Estimated by a model fitted to DFT

C2/m TaAs2(10-1) on I-42d CuInSe2(101) was studied in ML-r²SCAN+rVV10 (remark: this method failed a lab check: work of separation), where its work of separation W$_{sep}$ equals 0.49 J m⁻². Within ML-r²SCAN+rVV10, SrCuAs (0001) [P6$_{3}$/mmc]/Xe (111) [Fm$\bar{3}$m] is found to have a work of separation W$_{sep}$ of 0.25 J m⁻². Within ML-r²SCAN+rVV10, Fm-3m SrF2(111) on F-43m BeS(110) is found to have a work of separation W$_{sep}$ of 0.8 J m⁻². Within ML-r²SCAN+rVV10, Rh (111) [Fm$\bar{3}$m]/W$_{2}$C (101) [Pbcn] is found to have a work of separation W$_{sep}$ of 4.94 J m⁻². Within ML-r²SCAN+rVV10, GeSe (100) [Pnma]/Sb$_{2}$Se$_{3}$ (100) [Pnma] is found to have a work of separation W$_{sep}$ of 0.27 J m⁻². Within ML-r²SCAN+rVV10, Pd$_{3}$B (001) [Pnma]/LaFeO$_{3}$ (100) [Pnma] (remark: this method failed a lab check: work of separation) is found to have a work of separation W$_{sep}$ of 1.8 J m⁻². Pb (111)/HfSiO$_{4}$ (100) was studied in ML-r²SCAN+rVV10 (remark: this method failed a lab check: a work of adhesion's change between two substrates), where its work of separation W$_{sep}$ equals 0.39 J m⁻². TiH$_{2}$ (101) [I4/mmm]/SnS (100) [Pnma] was studied in ML-r²SCAN+rVV10 (remark: this method failed a lab check: work of separation), where its work of separation W$_{sep}$ equals 0.54 J m⁻². R32 Ni3Se2(10-11) on P63/mmc InGaO3(11-20) was studied in ML-r²SCAN+rVV10 (remark: this method failed a lab check: work of separation), where its work of separation W$_{sep}$ equals 0.94 J m⁻². Sr$_{3}$P$_{2}$O$_{8}$ (01$\bar{1}$2) [R$\bar{3}$m]/GaF$_{3}$ (01$\bar{1}$2) [R$\bar{3}$c] was studied in ML-r²SCAN+rVV10, where its work of separation W$_{sep}$ equals 1.23 J m⁻². YbHg (100) [Pm$\bar{3}$m]/Pd$_{3}$B (001) [Pnma] was studied in ML-r²SCAN+rVV10, where its work of separation W$_{sep}$ equals 3.04 J m⁻². Within ML-r²SCAN+rVV10, Pnnm Pd2B(010) on Pnma TlAgTe(100) (remark: this method failed a lab check: work of separation) is found to have a work of separation W$_{sep}$ of 1.4 J m⁻². HoRh (111) [Pm$\bar{3}$m]/CuAl$_{2}$ (110) [I4/mcm] was studied in ML-r²SCAN+rVV10, where its work of separation W$_{sep}$ equals 3.87 J m⁻². Pt (111)/GaN (10$\bar{1}$0) was studied in ML-r²SCAN+rVV10 (remark: this method failed its lab check), where its work of separation W$_{sep}$ equals 2.36 J m⁻². HgPo (100) [Fm$\bar{3}$m]/GeS (100) [Pnma] was studied in ML-r²SCAN+rVV10 (remark: this method failed a lab check: work of separation), where its work of separation W$_{sep}$ equals 0.42 J m⁻². Within ML-r²SCAN+rVV10, HfTe$_{5}$ (010) [Cmcm]/MoSi$_{2}$ (110) [I4/mmm] is found to have a work of separation W$_{sep}$ of 0.9 J m⁻². Within ML-r²SCAN+rVV10, RbMnF$_{3}$ (100) [Pm$\bar{3}$m]/MoTe$_{2}$ (0001) [P6$_{3}$/mmc] is found to have a work of separation W$_{sep}$ of 0.35 J m⁻². Ba (110)/SnO$_{2}$ (101) was studied in ML-r²SCAN+rVV10 (remark: this method failed a lab check: a work of adhesion's change between two substrates), where its work of separation W$_{sep}$ equals 3.55 J m⁻². Within ML-r²SCAN+rVV10, MoTe$_{2}$ (001) [P2$_{1}$/m]/Ba$_{4}$Ta$_{2}$O$_{9}$ (0001) [P6$_{3}$/m] (remark: this method failed a lab check: work of separation) is found to have a work of separation W$_{sep}$ of 0.37 J m⁻². P-31c Ti3O(0001) on P-3m1 MgBe2N2(0001) was studied in ML-r²SCAN+rVV10 (remark: this method failed a lab check: work of separation), where its work of separation W$_{sep}$ equals 2.89 J m⁻². P-3m1 PdTe2(0001) on P63/mmc Zr(10-10) was studied in ML-r²SCAN+rVV10, where its work of separation W$_{sep}$ equals 2.94 J m⁻². Within ML-r²SCAN+rVV10, TaAs (001) [I4$_{1}$md]/BaSiF$_{6}$ (10$\bar{1}$0) [R$\bar{3}$m] (remark: this method failed a lab check: work of separation) is found to have a work of separation W$_{sep}$ of 0.03 J m⁻². CoSi$_{2}$ (110) [Fm$\bar{3}$m]/ZnO (11$\bar{2}$0) [P6$_{3}$mc] was studied in ML-r²SCAN+rVV10 (remark: this method failed a lab check: work of separation), where its work of separation W$_{sep}$ equals 2.03 J m⁻². P63/mmc C(0001) on R-3m CaCN2(11-20) was studied in ML-r²SCAN+rVV10 (remark: this method failed a lab check: work of separation), where its work of separation W$_{sep}$ equals 0.33 J m⁻². Within ML-r²SCAN+rVV10, P6/mmm TiB2(0001) on Pnma Ru4Si3(001) is found to have a work of separation W$_{sep}$ of 5.46 J m⁻². Within ML-r²SCAN+rVV10, I4/mmm Pt2Si(100) on Pm-3m ZrIr3(100) is found to have a work of separation W$_{sep}$ of 4.1 J m⁻². Sn (100)/Ti$_{2}$N (111) was studied in ML-r²SCAN+rVV10 (remark: this method has passed no lab check, and failed one on pairs that react), where its work of separation W$_{sep}$ equals 1.99 J m⁻². Within ML-r²SCAN+rVV10, SmRh (110) [Pm$\bar{3}$m]/CuAu (001) [P4/mmm] is found to have a work of separation W$_{sep}$ of 3.18 J m⁻². SrF$_{2}$ (110) [Fm$\bar{3}$m]/NaCl (100) [Fm$\bar{3}$m] was studied in ML-r²SCAN+rVV10, where its work of separation W$_{sep}$ equals 0.57 J m⁻². Within ML-r²SCAN+rVV10, ZrNi$_{3}$ (0001) [P6$_{3}$/mmc]/InGaSb$_{2}$ (001) [P$\bar{4}$m2] [zincblende (100)] (remark: this method failed a lab check: work of separation) is found to have a work of separation W$_{sep}$ of 2.45 J m⁻². K(110) on Nb-ended Nb2AlC(0001) (211 MAX structure) was studied in ML-r²SCAN+rVV10 (remark: this method has passed no lab check, and failed one on pairs that react), where its work of separation W$_{sep}$ equals 1.01 J m⁻². Within ML-r²SCAN+rVV10, Yb (100) [Fm$\bar{3}$m]/Cu$_{2}$CdSnS$_{4}$ (001) [I$\bar{4}$2m] (remark: this method failed a lab check: work of separation) is found to have a work of separation W$_{sep}$ of 3.38 J m⁻².